Surrogate-model predictions

Crystal & Method & Remark & Result \\
\hline
Cmcm SrSn(010)/Fm-3m CoSi2(111) junction & ML-predicted r2SCAN+rVV10 & - & ideal work of separation (W_sep) 1.45 J m⁻² \\
Im-3m Ta(111) on I4/mmm In(110) & ML-predicted r2SCAN+rVV10 & - & ideal work of separation (W_sep) 3.03 J m⁻² \\
P63/mmc Lu(10-10) on P213 RuSi(100) & ML-predicted r2SCAN+rVV10 & this method failed a lab check: work of separation & ideal work of separation (W_sep) 3.93 J m⁻² \\
Pm-3m Pd3Sn(111)/I4/mcm TiSb2(112) junction & ML-predicted r2SCAN+rVV10 & - & ideal work of separation (W_sep) 2.14 J m⁻² \\
Pnma LaBO3(101)/Fm-3m TbN(100) junction & ML-predicted r2SCAN+rVV10 & - & ideal work of separation (W_sep) 1.17 J m⁻² \\
interface between Al3Sc(111) and fluorite-type CeO2(111) & ML-predicted r2SCAN+rVV10 & this method failed a lab check: a work of adhesion's change between two substrates & separation work 1.89 J m⁻² \\
P-3m1 CaI2(0001)/F-43m InSb(111)B junction & ML-predicted r2SCAN+rVV10 & - & ideal work of separation (W_sep) 0.16 J m⁻² \\
P-3m1 PdTe2(0001)/Pmn21 Cu2ZnSiS4(010) junction & ML-predicted r2SCAN+rVV10 & this method failed a lab check: work of separation & ideal work of separation (W_sep) 0.38 J m⁻² \\
Imma BaAg2(112) on Pnnm CuSe2(101) & ML-predicted r2SCAN+rVV10 & - & ideal work of separation (W_sep) 1.66 J m⁻² \\
Fm-3m Cu(110)/P63/mmc ZrNi3(10-10) junction & ML-predicted r2SCAN+rVV10 & - & ideal work of separation (W_sep) 3.72 J m⁻² \\
P63/mmc Co(0001)/I4/mmm Pr2O2Te(103) junction & ML-predicted r2SCAN+rVV10 & this method failed a lab check: work of separation & ideal work of separation (W_sep) 1.71 J m⁻² \\
P4/nmm CuMnAs(001)/Pm-3m VTc(110) junction & ML-predicted r2SCAN+rVV10 & - & ideal work of separation (W_sep) 4.14 J m⁻² \\
Pnma MoO3(100)/Pnma Sb2S3(100) junction & ML-predicted r2SCAN+rVV10 & - & ideal work of separation (W_sep) 0.2 J m⁻² \\
P63/mmc Tl(10-10)/Pm-3m YPd3(100) junction & ML-predicted r2SCAN+rVV10 & - & ideal work of separation (W_sep) 2.38 J m⁻² \\
interface between Pd(001) and rutile-type ZnF2(100) & ML-predicted r2SCAN+rVV10 & this method has passed no lab check, and failed one on pairs that react & separation work 0.61 J m⁻² \\
Fm-3m MgSe(100) on Pnma Bi2S3(100) & ML-predicted r2SCAN+rVV10 & - & ideal work of separation (W_sep) 0.44 J m⁻² \\
R-3m RbDyO2(0001)/Pnma LaYO3(110) junction & ML-predicted r2SCAN+rVV10 & - & ideal work of separation (W_sep) 0.73 J m⁻² \\
Fm-3m Ca(100)/Cmcm SrSn(010) junction & ML-predicted r2SCAN+rVV10 & - & ideal work of separation (W_sep) 0.72 J m⁻² \\
Pm-3m SrMg(111)/Fm-3m Co2FeAl(110) junction & ML-predicted r2SCAN+rVV10 & - & ideal work of separation (W_sep) 2.23 J m⁻² \\
I4/mmm OsAl2(001)/Pnma Ca2Si(100) junction & ML-predicted r2SCAN+rVV10 & - & ideal work of separation (W_sep) 1.26 J m⁻² \\
Fd-3m LaRh2(111)/Pmmn Cu3Sn(100) junction & ML-predicted r2SCAN+rVV10 & - & ideal work of separation (W_sep) 2.61 J m⁻² \\
Cmcm LaRh(010)/Fm-3m NdTe(100) junction & ML-predicted r2SCAN+rVV10 & - & ideal work of separation (W_sep) 1.01 J m⁻² \\
P-4m2 AlInAs2(100) [zincblende (110)] on P213 OsSi(110) & ML-predicted r2SCAN+rVV10 & - & ideal work of separation (W_sep) 2.21 J m⁻² \\
P63/mmc WS2(0001) on Fm-3m SnF3(111) & ML-predicted r2SCAN+rVV10 & - & ideal work of separation (W_sep) 0.14 J m⁻² \\